# Output of a DFT surrogate for materials that may not exist (not calculations)

Within ML-r²SCAN+rVV10, Bi2Se4Cl7 in P-1 (temperature: 300 K) is found to have a heat capacity weighted anharmonic linewidth percent of frequency of 5.7. BeHgS2 in Pmc2_1 (temperature: 300 K) was studied in ML-r2SCAN, where its heat capacity weighted anharmonic linewidth percent of frequency equals 2.8. Sr2PdP2O8 in C2/m (temperature: 300 K) was studied in ML-r2SCAN, where its heat capacity weighted anharmonic linewidth percent of frequency equals 2.4. GeSb4S7 in P-3m1 (temperature: 300 K) was studied in ML-r²SCAN+rVV10, where its heat capacity weighted anharmonic linewidth percent of frequency equals 7.6. calcium bromide in R-3m (temperature: 300 K) was studied in ML-r²SCAN+rVV10, where its heat capacity weighted anharmonic linewidth percent of frequency equals 2.3. ordered Ba0.5Sr0.5Be2As2 in I4/mcm (temperature: 300 K) was studied in ML-r²SCAN+rVV10, where its heat capacity weighted anharmonic linewidth percent of frequency equals 1.1. FeInBr6 in C2/m (temperature: 300 K) was studied in ML-r²SCAN+rVV10, where its heat capacity weighted anharmonic linewidth percent of frequency equals 3.8. Ba4HfAs4 in P42/nmc (at 300 K) was studied in ML-r²SCAN+rVV10, where its heat capacity weighted anharmonic linewidth percent of frequency equals 2.2. Ga14Be9B7Te9N21 in Cmcm (temperature: 300 K) was studied in ML-r2SCAN, where its heat capacity weighted anharmonic linewidth percent of frequency equals 0.8. strontium chlorofluoride in P4/nmm (temperature: 300 K) was studied in ML-r2SCAN, where its heat capacity weighted anharmonic linewidth percent of frequency equals 2.5. Within ML-r2SCAN, BeCdSe2 in Pmc2_1 (temperature: 300 K) is found to have a heat capacity weighted anharmonic linewidth percent of frequency of 1.0. Ba6Mg2VGe5Pd in I4/m (temperature: 300 K) was studied in ML-r2SCAN, where its heat capacity weighted anharmonic linewidth percent of frequency equals 2.4.